## amorphous Ge21As14Se65
ML-r²SCAN+rVV10 results
remark: a learned potential made the glass
formation energy E_f: -0.14 eV/atom

## Al4SbP3 [Amm2]
ML-DFT (r2SCAN) results
ion-clamped dielectric constant: 8.2

## W2Au2C(1 1 -1) surface [C2/m]
an ML model of the study of adsorption in HSE06+D4 (starting from r²SCAN's structures) results
hydrogen adsorption energy E_ads at the HSE06-D4 level: -0.75 eV

## TlBaF3 [P63/mmc]
ML-r²SCAN+U results
electron band mass: 0.67 m_e

## Y2TaO5(2 0 -1) surface [C2/c], from the bulk band edges
ML-r²SCAN+U results
ionization potential (IP): 3.56 eV

## PbHf0.25Ti0.75O3/K0.5Na0.5TaO3 heterostructure on PbSnO3(001)
an ML model of a dielectric-dependent hybrid + SOC results
remark: this method failed a lab check
VBO (PbHf0.25Ti0.75O3 − K0.5Na0.5TaO3): 0.89 eV

## RhInAl2(0 0 1) surface [P4/mmm]
an ML model of the study of adsorption in HSE06 (starting from r²SCAN's structures) results
OH adsorption energy (HSE06): -0.31 eV

## Ta2NiS5 [Cmcm]
ML-r²SCAN+rVV10 results
modulus of rigidity (G): 28.2 GPa